Estimated by a model fitted to DFT

compound & system & functional & result \\
\hline
monoclinic HfO2 & Al_Hf-Na_Hf pair & ML-predicted HSE06 & fixed-charge binding energy (q = -2) 1.06 eV \\
bixbyite In2O3 & Fe at a site normally held by In immediately neighbouring O at an interstitial site & estimated HSE06 & binding energy of the pair in charge state +2 0.37 eV \\